Crystal, Space group, Case, Functional, Remark, Result
Pt₂Pd₆Mn, C2/m, -, ML-r2SCAN, -, N(E_F) 1.18 per eV per atom
Cd5Ag4Se2S5, Pmma, -, ML-r2SCAN, -, m_e*[001] 0.147 m_e
GaPdTa, F4̄3m, -, ML-r2SCAN, -, largest phonon band gap 9 cm^-1
"cubic CdSe (110) on monoclinic Te₂O₅ (100), fit 2", -, -, ML-r2SCAN+rVV10 with HSE06 band edges, -, conduction band lineup (CdSe measured from Te₂O₅) 0.00 eV
barium gallate, P4₁22, -, ML-r2SCAN, -, vibrational free energy F_vib at T = 298 K 26 meV per atom
BiBaTe₂F, P4/nmm, -, ML-r2SCAN+rVV10, -, estimated volume deformation potential of the band gap a_V 1.29 eV
CdK₂Cs₂Sb₂, R3̄m, -, ML-r2SCAN+rVV10 shifted to the HSE06 gap, -, ideal PCE at 0.5 μm absorber thickness (direct transitions only) 16.7 %
"tetragonal CuAl₂ (101) with a tetragonal W₅Si₃ (110) overlayer, fit 4", -, -, ML-r2SCAN+rVV10, -, work function difference (W₅Si₃ minus CuAl₂) 0.03 eV
AgNb2AsO8, P-3m1, -, ML-r2SCAN + spin-orbit coupling, -, conduction-band spin-splitting coefficient α 0.0000 eV Å
CuAs₂PO₉, P2₁/m, calculated at 300 K, ML-r2SCAN, -, median lifetime of heat-carrying phonons 8.1 ps
gallium niobate, I4̄, -, ML-r2SCAN, -, e⁻ polaron binding energy 210 meV
GaBiGeO₅, C2/c, -, ML-r2SCAN, -, highest LO frequency of the IR-active modes 819 cm^-1
Sr₂La₆Si₈Ru₈CSe₃, P4mm, -, ML-r2SCAN, -, E_coh 5.76 eV/atom
Hf₃Si₆Ni₃Pd₅, Cmmm, -, ML-r2SCAN, -, small-sphere absorption in water over the 700–1350 nm range 5.38 μm²/μm³
AuPd₃₅Ir₁₆Sc₇La₅, C222, -, ML-r2SCAN, -, imaginary part of the interband dielectric function at 1.25 eV 34.8
Ir (111)–TaN-terminated Ta₂N (1̄21̄1) interface, -, -, ML-r2SCAN+rVV10, this method failed a lab check, wetting angle 42 °